Surrogate-model predictions for materials that may not exist (not calculations)

1. BiMg<sub>2</sub>Pd in P4/mmm: ML-r²SCAN shear modulus 12.1 GPa
2. Be<sub>4</sub>Sn<sub>3</sub>B<sub>4</sub> in Im-3: ML-r²SCAN shear modulus 61 GPa
3. LaCo8P5 in Pmmn: ML-r²SCAN shear modulus 103 GPa
4. Nb<sub>6</sub>Sn<sub>7</sub>O<sub>21</sub> in R-3: ML-r²SCAN shear modulus 24.5 GPa